Estimates, from a fitted model

# ML-estimated band gap [eV]; ML-estimated volume per atom V₀ [Å^3]; ML-estimated formation enthalpy [eV/atom]; ML-estimated T_m [kelvin]; ML-estimated Debye temperature [K]
CsF3 (Pnma): 3.8, 21, -1.54, 430, 143
AlVTe1.5P0.5O8: 3.1, 12.8, -2.15, 1147, 404
TbReS4 (P-6m2): 1.0, 19.9, -1.20, 1567, 269
K5ZnH2O4: 4.0, 16.8, -1.51, 778, 276
CaCdI4: 3.8, 38, -1.23, 783, 129
Mg2Ga2Se2Te3: 2.0, 27, -0.89, 1192, 201
K2ZnSe2O6: 5.1, 15.7, -1.53, 905, 300
Pr2(WO4)3: 3.9, 14.6, -2.74, 1452, 290
Tb(InO2)3: 3.2, 13.4, -2.42, 2184, 409
Ca3Si2O6.94N0.06: 6.7, 13.3, -3.40, 1907, 569
LiCu3Zr0.3Cs0.7S4: 1.8, 20, -0.80, 1136, 254
SrLiYS3: 3.6, 22, -2.23, 1759, 337
K3Eu2I2Br2Cl3: 3.0, 35, -2.21, 908, 158
SrSiHgS4 (Ama2): 3.3, 24, -1.16, 1240, 235
SiBiSe: 0.77, 28, -0.27, 876, 162
TbAgSe1.4Te0.6: 1.4, 26, -1.26, 1405, 199
PdSr1.4Ba0.6S4O16: 2.3, 14.0, -1.85, 902, 323
As0.15P0.85: 0.20, 19.9, -0.03, 883, 291
NdHoO3: 5.3, 14.6, -3.83, 2474, 403
Li2Hg3Ge2Se8: 1.6, 25, -0.52, 925, 179
Cu6S5ClN: 1.6, 16.5, -0.19, 979, 271
Tl6CoSe2S1.5O8.5: 2.0, 19.9, -1.08, 826, 160
Al0.92Ga0.08H3: 4.0, 9.0, -0.01, 714, 681
Ba3La2Ge5NiO17: 3.9, 14.9, -2.59, 1770, 371
ZnInPS: 2.1, 23, -0.66, 1490, 307
ZnCs2SiTe4: 2.0, 39, -0.79, 986, 123
In0.95Si0.05P: 1.4, 25, -0.33, 1241, 303
Ga0.6Sb1.4Te0.15: 0.53, 29, -0.18, 827, 228
RbCa0.96Tm0.04Br3: 6.3, 35, -2.29, 1008, 162
Pb0.5Ba0.5Se: 1.5, 33, -1.38, 1429, 175
Fe0.98Mo0.02Sb2Se4: 0.49, 25, -0.30, 875, 174
CeSc0.99Fe0.01O3: 3.2, 13.1, -3.90, 2460, 497